Predictions of a model fitted to DFT.

When rhombohedral Ti₃Ni₄ (145̄0) in No. 148 is calculated with an ML model of the study of adsorption in HSE06+D4 (starting from r²SCAN's structures), the S adsorption energy (HSE06+D4) is -3.19 eV. When the (01-18) surface of KPa2ScP4 in R-3m is calculated with an ML model of the study of adsorption in HSE06+D4 (starting from r²SCAN's structures), the H adsorption energy (HSE06+D4) is -0.20 eV. We ran ML-r2SCAN meta-GGA on the (100) surface of Ca7VAg3O11 in Fm-3m and found that its CH₃ adsorption energy (r2SCAN) is 0.30 eV. We ran ML-RPBE on trigonal TiPd₂CdGa₂ (011̄1) in No. 164 and found that its RPBE ΔE_ads(*O) is -1.17 eV.